1. B10H14N4S2 (P2_1/c): ML-r²SCAN+rVV10 hole effective mass mp* 5 m_e
2. C26H36N4O6 (P-1): ML-r²SCAN+rVV10 hole effective mass mp* 10 m_e
3. SnInF7 (P2_1/c): ML-DFT (r2SCAN) hole effective mass mp* 14 m_e
4. MgKSbIBr2 (P4_2cm): ML-r²SCAN+rVV10 hole effective mass mp* 0.3 m_e
5. C15H14BrNO3 (P-1): ML-r²SCAN+rVV10 hole effective mass mp* 9 m_e
6. GeCl3 (C2/c): ML-r²SCAN+rVV10 hole effective mass mp* 5 m_e
7. Al3B21H16Se16 (C2): ML-r²SCAN+rVV10 hole effective mass mp* 4 m_e
8. Cd2MgTe2S (Cmc2_1): ML-r²SCAN+rVV10 hole effective mass mp* 0.9 m_e